K2Na3Zr2Ag3Se8 in P-1 by ML-r2SCAN+rVV10 => effective mass of holes 1.02 m_0
TiGeNOF9 in P2_12_12_1 by ML-r2SCAN meta-GGA => effective mass of holes 32.1 m_0
Ca3SrRu2O9 (calcium strontium ruthenium oxide) in P-3m1 by ML-r2SCAN meta-GGA => effective mass of holes 3.17 m_0
TcH2Cl6 in C2/c by ML-r2SCAN+rVV10 => effective mass of holes 11.3 m_0
SnSe4O10 in Pnc2 by ML-r2SCAN+U => effective mass of holes 4.7 m_0
InP2O2N3 in Cm by ML-r2SCAN meta-GGA => effective mass of holes 1.69 m_0
RbPbVCl6 in P312 by ML-r2SCAN+U+rVV10 => effective mass of holes 5.1 m_0
Ba2YInS5 (barium yttrium indium sulfide) in Cmc2_1 by ML-r2SCAN+rVV10 => effective mass of holes 1.42 m_0
AgCoS2 (silver cobalt sulfide) in P2_1/m by ML-r2SCAN meta-GGA => effective mass of holes 1.56 m_0
magnetoplumbite-type PbGa12O19 by ML-r2SCAN+U => effective mass of holes 4.1 m_0
Cs3Al2Cr3Cu3S11 in Imm2 by ML-r2SCAN meta-GGA => effective mass of holes 4.9 m_0
Si9H9NbO2 in Pc by ML-r2SCAN+rVV10 => effective mass of holes 1.54 m_0
TiSnO3 (titanium tin oxide) in P1 by ML-r2SCAN+U => effective mass of holes 1.10 m_0
CaThN2 in R-3m by ML-r2SCAN meta-GGA => effective mass of holes 1.11 m_0
Na2CeSbSe4 in P2/m by ML-r2SCAN meta-GGA => effective mass of holes 14.0 m_0
LiGd4Nb3O14 in C2/c by ML-r2SCAN meta-GGA => effective mass of holes 4.2 m_0
LiCrP2S6 in C2/c by ML-r2SCAN meta-GGA => effective mass of holes 3.03 m_0
CaNpO3 in Pm-3m by ML-r2SCAN meta-GGA => effective mass of holes 3.3 m_0
Ge14H23NO2 in P-1 by ML-r2SCAN+rVV10 => effective mass of holes 2.88 m_0
AlNS in Pmn2_1 by ML-r2SCAN meta-GGA => effective mass of holes 0.77 m_0
ZnCuNiF8 (zinc copper nickel fluoride) in C2/m by ML-r2SCAN meta-GGA => effective mass of holes 4.1 m_0
Rb2Mn2O(BO3)2 in P321 by ML-r2SCAN+U => effective mass of holes 8.0 m_0
BiCoF5 (bismuth cobalt fluoride) in P-1 by ML-r2SCAN meta-GGA => effective mass of holes 23.7 m_0
Mg2Sc6O13 (magnesium scandium oxide) in C2/m by ML-r2SCAN+U => effective mass of holes 3.8 m_0
Rb2AgF4 (rubidium silver fluoride) in P2_1/c by ML-r2SCAN meta-GGA => effective mass of holes 15.9 m_0
Ti2CoRhAl2 in Pm by ML-r2SCAN meta-GGA => effective mass of holes 1.32 m_0
Cs5AgF6 (cesium silver fluoride) in C2/m by ML-r2SCAN meta-GGA => effective mass of holes 20.4 m_0
H7C11O6F in P-1 by ML-r2SCAN+rVV10 => effective mass of holes 7.3 m_0
Rb2KRuO4 (rubidium potassium ruthenium oxide) in I4/mmm by ML-r2SCAN meta-GGA => effective mass of holes 18.2 m_0
Hf6Bi2Sb4O21 in Ima2 by ML-r2SCAN meta-GGA => effective mass of holes 3.6 m_0
LaNiIO6 in P312 by ML-r2SCAN meta-GGA => effective mass of holes 9.7 m_0
Y2TeSe2 in Pnma by ML-r2SCAN meta-GGA => effective mass of holes 0.52 m_0